Machine-learning estimates, not calculations

Task: estimate the ML-estimated r2SCAN+rVV10 result for a film of hexagonal ZrB2(10-11) on rhombohedral Te4O9(0001) (remark: this method failed a lab check: work of separation).
Answer: ideal work of separation 2.5 J m-2

Q: What does ML-estimated r2SCAN+rVV10 give for a film of hexagonal WB2(0001) on hexagonal ThIr5(10-10)?
A: The ideal work of separation is 5.5 J m-2.

Q: What does ML-estimated r2SCAN+rVV10 give for a film of cubic CoAl(100) on tetragonal MnPt(101)?
A: The ideal work of separation is 4.7 J m-2.

Q: What does ML-estimated r2SCAN+rVV10 give for Pbam Ru5Si3(110) on Pm-3m CoGa(110)?
A: The ideal work of separation is 4 J m-2.

Q: What does ML-estimated r2SCAN+rVV10 give for a film of tetragonal Pa(110) on trigonal AlPO4(0001) (remark: this method failed a lab check: work of separation)?
A: The ideal work of separation is 2.4 J m-2.

Task: estimate the ML-estimated r2SCAN+rVV10 result for Im-3m Cr(110) on P3121 BaZnO2(01-12) (remark: this method failed a lab check: work of separation).
Answer: ideal work of separation 2.3 J m-2

Q: What does ML-estimated r2SCAN+rVV10 give for W(110)/RhSi(110) (FeSi structure) (remark: this method has passed no lab check, and failed one on pairs that react)?
A: The ideal work of separation is 4 J m-2.

Q: What does ML-estimated r2SCAN+rVV10 give for a film of cubic Ir(100) on tetragonal TaP(001)?
A: The ideal work of separation is 6.3 J m-2.

Task: estimate the ML-estimated r2SCAN+rVV10 result for a film of cubic Ni(100) on orthorhombic YScO3(001) (remark: this method failed a lab check: work of separation).
Answer: ideal work of separation 1.9 J m-2

Q: What does ML-estimated r2SCAN+rVV10 give for Pb(001)/NaTaO3(120) (orthorhombic perovskite structure) (remark: this method failed a lab check: a work of adhesion's change between two substrates)?
A: The ideal work of separation is 0.4 J m-2.

Q: What does ML-estimated r2SCAN+rVV10 give for a film of tetragonal MnGa(001) on tetragonal Sr3Ti2O7(001) (remark: this method failed a lab check: work of separation)?
A: The ideal work of separation is 1.4 J m-2.

Q: What does ML-estimated r2SCAN+rVV10 give for CuAu(101)/Mg-terminated KMgF3(001) (cubic perovskite structure) (remark: this method failed a lab check: a work of adhesion's change between two substrates)?
A: The ideal work of separation is 0.5 J m-2.

Task: estimate the ML-estimated r2SCAN+rVV10 result for a film of cubic ZnGa2O4(111) on orthorhombic Ca2SnO4(010).
Answer: ideal work of separation 2.7 J m-2

Q: What does ML-estimated r2SCAN+rVV10 give for a film of hexagonal WC(10-10) on cubic Ta(110)?
A: The ideal work of separation is 6.1 J m-2.

Q: What does ML-estimated r2SCAN+rVV10 give for P63/mmc Ta2AlC(0001) on R3m MoS2(0001) (remark: this method failed a lab check: work of separation)?
A: The ideal work of separation is 2.3 J m-2.

Q: What does ML-estimated r2SCAN+rVV10 give for F-43m BN(100) on I41/a CaZnF4(001)?
A: The ideal work of separation is 2.6 J m-2.